Predictions of a model fitted to DFT for known or invented materials (not simulated directly)

crystal	space group	case	functional	result
Zn16Si7NiO40	Pm, no. 6	at 300 kelvin	ML-r2SCAN meta-GGA	isotopically pure lattice thermal conductivity 2.95 W/mK
ZnGa2PoN4	I-42m	-	ML-r2SCAN meta-GGA	mean κ_lat at room temperature with no phonon–isotope scattering (r2SCAN phonon BTE) 21.4 W/mK
Gd2Hf2O5S2	I4/mmm	at 300 K	ML-r2SCAN meta-GGA	isotopically pure lattice thermal conductivity 7.6 W/mK
ordered BeSn0.5Ge0.5P2	P-4m2, no. 115	temperature: 300	ML-r²SCAN+rVV10	mean κ_lat at room temperature with no phonon–isotope scattering (r2SCAN phonon BTE) 59 W/mK
silver bismuth telluride	Pmn21, no. 31	at 300 kelvin	ML-r²SCAN+rVV10	isotopically pure lattice thermal conductivity 0.55 W/mK
Cs2K3SnSb3	P21/c	temperature: 300	ML-r²SCAN+rVV10	mean κ_lat at room temperature with no phonon–isotope scattering (r2SCAN phonon BTE) 0.36 W/mK
Al3Zn2AgSe3S4	Cc, no. 9	-	ML-r²SCAN+rVV10	mean κ_lat at room temperature with no phonon–isotope scattering (r2SCAN phonon BTE) 2.23 W/mK
Sb4SrO8	P21, no. 4	-	ML-r2SCAN meta-GGA	mean κ_lat at room temperature with no phonon–isotope scattering (r2SCAN phonon BTE) 1.37 W/mK
P2Se	P21/m	at 300 K	ML-r²SCAN+rVV10	isotopically pure lattice thermal conductivity 10.7 W/mK
Ca8Zn4Sb5P3	P21/c	at 300 K	ML-r²SCAN+rVV10	isotopically pure lattice thermal conductivity 1.59 W/mK
PbS3	P-421m, no. 113	at 300 kelvin	ML-r2SCAN meta-GGA	isotopically pure lattice thermal conductivity 1.05 W/mK
lanthanum oxyfluoride	Pmn21, no. 31	temperature: 300	ML-r2SCAN meta-GGA	mean κ_lat at room temperature with no phonon–isotope scattering (r2SCAN phonon BTE) 4.6 W/mK
SrLaON	R3m, no. 160	at 300 kelvin	ML-r2SCAN meta-GGA	isotopically pure lattice thermal conductivity 5.9 W/mK
CdIn4Sb4Se	Fmm2, no. 42	-	ML-r2SCAN meta-GGA	mean κ_lat at room temperature with no phonon–isotope scattering (r2SCAN phonon BTE) 5.6 W/mK
Na3YbSi2O7	P63/m, no. 176	at 300 kelvin	ML-r2SCAN meta-GGA	isotopically pure lattice thermal conductivity 2.01 W/mK
ordered ZnSnAs1.5Sb0.5	C2, no. 5	at 300 kelvin	ML-r²SCAN+rVV10	isotopically pure lattice thermal conductivity 13.6 W/mK